{"compound": "TmBa₂SbO₆", "space_group": "P2₁/c", "method": "ML-r2SCAN", "high-frequency dielectric constant": 3.98}
{"compound": "In₀.₂₅Ga₀.₇₅As₀.₆₈₇₅Sb₀.₃₁₂₅/MgTe₀.₂₅Se₀.₇₅, (001) orientation, at the in-plane lattice constant of InP", "method": "ML-HSE06 with spin–orbit coupling", "remark": "this method failed a lab check", "E_c(MgSe₀.₇₅Te₀.₂₅) - E_c(In₀.₂₅Ga₀.₇₅As₀.₆₈₇₅Sb₀.₃₁₂₅) [eV]": 0.82}
{"compound": "ScCsCl₂F₂", "space_group": "P4/mmm", "method": "ML-HSE06", "predicted electronic band gap [eV]": 6.00}
{"compound": "amorphous Cr58Ti11Y21Hf10", "method": "ML-r2SCAN", "remark": "a learned potential made the glass; the modulus is about 15% above a fully relaxed glass's", "modulus of elasticity [GPa]": 64}